Crystal; Space group; Case; Method; Remark; Result
ML WSe2 in contact with Cu (110); -; -; ML-r2SCAN+rVV10 with HSE06 band edges; this method failed a lab check; n-SBH 0.63 eV
Al0.9375In0.0625P/Zn0.5Cd0.5S0.25Se0.75 on a (110) Ge substrate; -; -; ML-HSE06 + SOC; this method failed a lab check; valence-band offset (In0.0625Al0.9375P minus Zn0.5Cd0.5S0.25Se0.75) 0.15 eV
Nd2In4Te3Se6; P1; -; ML-r2SCAN+rVV10; -; isotopically pure average lattice thermal conductivity at 300 K (r2SCAN, BTE) 0.77 W/mK
amorphous C-N-Ni (4 at.% N and 2 at.% Ni, balance C, density 2.846 g/cm³); -; -; ML-r2SCAN+rVV10; a learned potential made the glass; E_form 0.57 eV atom⁻¹
HfO2 covered by BaTa; -; -; ML-DFT (r2SCAN); "a learned potential made the glass; this method failed a lab check"; WF_eff 3.26 eV
PbHfO3/PbTiO3 on a (001) PrScO3 substrate; -; -; an ML model of a dielectric-dependent hybrid + SOC; this method failed a lab check; valence-band offset (PbHfO3 minus PbTiO3) -0.23 eV
SrCa2NiPt2O8; Imma; (110) surface, from the bulk band edges; ML-DFT (r2SCAN); -; ionization potential (IP) 4.08 eV
VNiSi2; No. 11; -; ML-DFT (PBEsol); -; ΔHf -0.51 eV atom⁻¹
Nd6UO12; No. 148; -; ML-DFT (r2SCAN); -; shear modulus μ 57 GPa
Ge0.9375Si0.0625/Sn0.0625Si0.9375 on a (001) Ge substrate; -; -; ML-HSE06 + SOC; this method failed a lab check; conduction-band offset (Si0.9375Sn0.0625 minus Si0.0625Ge0.9375) -0.65 eV
film of V (110) on NbB (010) (CrB type); -; -; ML-r2SCAN+rVV10; this method failed a lab check; work of interfacial separation per unit area 4.90 J/m^2
Li5CaZnAs3; No. 186; -; ML-DFT (r2SCAN); -; clamped-ion permittivity ε∞ computed with the r2SCAN functional 7.92
F-43m InP(110) on I-42m Ag2ZnSnS4(001); -; -; ML-r2SCAN+rVV10 with HSE06 band edges; -; valence-band offset (InP minus Ag2ZnSnS4) 0.00 eV
amorphous SiO2/HfO2 with an oxide layer of 75% B and 25% Ba; -; -; ML-DFT (r2SCAN); "a learned potential made the glass; this method failed a lab check; the HfO2 is largely crystalline"; threshold voltage shift ΔVth -0.684 V
Pt4CuGa3; No. 123; -; ML-DFT (r2SCAN); -; ħω_p 6.28 eV
AlMo4O8; No. 216; -; ML-r2SCAN and HSE06; -; high-frequency dielectric constant 5.96